Estimates for ideal, clean interfaces

{"formula": "Pd (110) [Fm-3m] on Ba₂ZnAs₂ (110) [Ibam]", "xc": "ML-r2SCAN+rVV10", "remark": "this method failed a lab check: work of separation", "work of separation (WoS) [J m⁻²]": 2.24}
{"formula": "Cr (110) [Im-3m] on WC (10-10) [P-6m2]", "xc": "ML-r2SCAN+rVV10", "work of separation (WoS) [J m⁻²]": 5.36}
{"formula": "Ce (001)/ZnGa₂O₄ (001) interface", "xc": "ML-r2SCAN+rVV10", "remark": "this method failed a lab check: a work of adhesion's change between two substrates", "interfacial cleavage energy [J m⁻²]": 2.18}
{"formula": "Ti₅Al₂C₃ (0001) [R-3m] on ZrO₂ (100) [Pca2₁]", "xc": "ML-r2SCAN+rVV10", "remark": "this method failed a lab check: work of separation", "work of separation (WoS) [J m⁻²]": 3.33}
{"formula": "Os (0001)/IrO₂ (101) interface", "xc": "ML-r2SCAN+rVV10", "remark": "this method has passed no lab check, and failed one on pairs that react", "interfacial cleavage energy [J m⁻²]": 3.39}
{"formula": "Cmcm BaPd(010) on Fm-3m BaF2(110)", "xc": "ML-r2SCAN+rVV10", "remark": "this method failed a lab check: work of separation", "work of separation (WoS) [J m⁻²]": 0.67}
{"formula": "ThN (111) [Fm-3m] on AgAlTe₂ (101) [I-42d]", "xc": "ML-r2SCAN+rVV10", "remark": "this method failed a lab check: work of separation", "work of separation (WoS) [J m⁻²]": 1.88}
{"formula": "Ti₂GaC (0001) [P6₃/mmc] on ZnV₂O₆ (10-1) [C2/m]", "xc": "ML-r2SCAN+rVV10", "remark": "this method failed a lab check: work of separation", "work of separation (WoS) [J m⁻²]": 4.45}
{"formula": "BiTi₈O₇ (010) [Cmmm] on HfSi₂ (021) [Cmcm]", "xc": "ML-r2SCAN+rVV10", "work of separation (WoS) [J m⁻²]": 1.71}
{"formula": "Co₂AlSi₂ (11-20) [P-3m1] on Ni (111) [Fm-3m]", "xc": "ML-r2SCAN+rVV10", "work of separation (WoS) [J m⁻²]": 4.31}
{"formula": "LaCd (111) [Pm-3m] on La₁₀Si₈O₃ (10-10) [P6/mmm]", "xc": "ML-r2SCAN+rVV10", "work of separation (WoS) [J m⁻²]": 1.76}
{"formula": "Ti₂AlN (0001) [P6₃/mmc] on Ti₃O (0001) [P-31c]", "xc": "ML-r2SCAN+rVV10", "work of separation (WoS) [J m⁻²]": 4.77}
{"formula": "Fm-3m TaC(100) on Fm-3m Rh(100)", "xc": "ML-r2SCAN+rVV10", "work of separation (WoS) [J m⁻²]": 3.52}
{"formula": "Mo₃Ga (110) [Pm-3n] on HoRh (110) [Pm-3m]", "xc": "ML-r2SCAN+rVV10", "work of separation (WoS) [J m⁻²]": 3.81}
{"formula": "Im-3m Na(110) on P63/mcm Y5Ge3(10-10)", "xc": "ML-r2SCAN+rVV10", "work of separation (WoS) [J m⁻²]": 0.96}
{"formula": "Ni₃Se₂ (10-11) [R32] on NbAu₂ (11-20) [P6/mmm]", "xc": "ML-r2SCAN+rVV10", "work of separation (WoS) [J m⁻²]": 2.13}
{"formula": "SrNbO₃ (010) [Pnma] on FePd (001) [P4/mmm]", "xc": "ML-r2SCAN+rVV10", "work of separation (WoS) [J m⁻²]": 3.33}
{"formula": "Rh(111) on Sr-ended SrVO3(001) (cubic perovskite structure)", "xc": "ML-r2SCAN+rVV10", "remark": "this method has passed no lab check, and failed one on pairs that react", "interfacial cleavage energy [J m⁻²]": 1.31}
{"formula": "La (001)/TiB (101) interface", "xc": "ML-r2SCAN+rVV10", "remark": "this method has passed no lab check, and failed one on pairs that react", "interfacial cleavage energy [J m⁻²]": 2.85}
{"formula": "TbMg (111) [Pm-3m] on Ag (111) [Fm-3m]", "xc": "ML-r2SCAN+rVV10", "work of separation (WoS) [J m⁻²]": 2.14}
{"formula": "R-3m Pt2Te3(0001) on P42/mmc PtS(100)", "xc": "ML-r2SCAN+rVV10", "remark": "this method failed a lab check: work of separation", "work of separation (WoS) [J m⁻²]": 1.1}
{"formula": "Os (0001)/HfSiO₄ (101) interface", "xc": "ML-r2SCAN+rVV10", "remark": "this method failed a lab check: a work of adhesion's change between two substrates", "interfacial cleavage energy [J m⁻²]": 1.21}
{"formula": "Ir₂Si (010) [Pnma] on Ti (10-11) [P6₃/mmc]", "xc": "ML-r2SCAN+rVV10", "work of separation (WoS) [J m⁻²]": 5.57}
{"formula": "Ag (110) [Fm-3m] on Ca (100) [Fm-3m]", "xc": "ML-r2SCAN+rVV10", "work of separation (WoS) [J m⁻²]": 1.76}